ML-r2SCAN gives Y₀.₅₈Si₀.₃La₀.₁₂OxNy glass (N/(N+O) = 0.33) (remark: a learned potential made the glass) an estimated energy gap including band tails of 3.08 eV.

ML-r2SCAN+rVV10 with HSE06 band edges predicts that an Au (111)/InGaAs₂ (100) [zincblende (110)] Schottky contact (remark: this method failed a lab check) has an electron barrier height of 0.12 eV.